Estimates for ideal, clean interfaces

antifluorite K2S(111) on an orthorhombic Ag2O3(010) substrate by estimated r2SCAN+rVV10 => ideal work of separation (W_sep) 1.15 J/m2
B1 LiF(100) on a cubic TiCoSb(110) substrate by estimated r2SCAN+rVV10 => ideal work of separation (W_sep) 0.47 J/m2
face-centered cubic Au(110) on a monoclinic TaON(100) substrate by estimated r2SCAN+rVV10 (remark: this method failed a lab check: work of separation) => ideal work of separation (W_sep) 0.87 J/m2
R-3 CaSnF6(01-12) on Pm-3m LaAlO3(110) by estimated r2SCAN+rVV10 => ideal work of separation (W_sep) 1.24 J/m2
R-3m Bi2Se3(0001) on P63mc CdS(0001)A by estimated r2SCAN+rVV10 => ideal work of separation (W_sep) 0.35 J/m2
tetragonal NbRu(101) on an orthorhombic CaZrO3(010) substrate by estimated r2SCAN+rVV10 (remark: this method failed a lab check: work of separation) => ideal work of separation (W_sep) 2.23 J/m2
trigonal La2O3(01-11) on a cubic Cs2SnCl6(111) substrate by estimated r2SCAN+rVV10 => ideal work of separation (W_sep) 0.49 J/m2
P-31c Ti6O(0001) on P63/mmc Cr2AlC(0001) by estimated r2SCAN+rVV10 => ideal work of separation (W_sep) 5.83 J/m2
Pm-3m TiRu(110) on Fm-3m Cs2ZrCl6(110) by estimated r2SCAN+rVV10 (remark: this method failed a lab check: work of separation) => ideal work of separation (W_sep) 0.48 J/m2
MgCu2-type YNi2(100) on a loellingite FeAs2(010) substrate by estimated r2SCAN+rVV10 (remark: this method failed a lab check: work of separation) => ideal work of separation (W_sep) 3.18 J/m2
D03-ordered Fe3Al(110) on a cubic BaO(100) substrate by estimated r2SCAN+rVV10 (remark: this method failed a lab check: work of separation) => ideal work of separation (W_sep) 1.32 J/m2
orthorhombic ZrPtGe(100) on a cubic SrTiO3(110) substrate by estimated r2SCAN+rVV10 (remark: this method failed a lab check: work of separation) => ideal work of separation (W_sep) 2.22 J/m2
tetragonal Sr2ZnN2(110) on a cubic MgSe(100) substrate by estimated r2SCAN+rVV10 => ideal work of separation (W_sep) 0.68 J/m2
A15 W(110) on a hexagonal AgCoO2(10-10) substrate by estimated r2SCAN+rVV10 (remark: this method failed a lab check: work of separation) => ideal work of separation (W_sep) 2.95 J/m2
P6/mmm ThNi2(10-10) on F-43m GaAs(110) by estimated r2SCAN+rVV10 (remark: this method failed a lab check: work of separation) => ideal work of separation (W_sep) 3.19 J/m2
P63/mmc Ru(10-10) on Pnma SrZnO2(100) by estimated r2SCAN+rVV10 (remark: this method failed a lab check: work of separation) => ideal work of separation (W_sep) 1.59 J/m2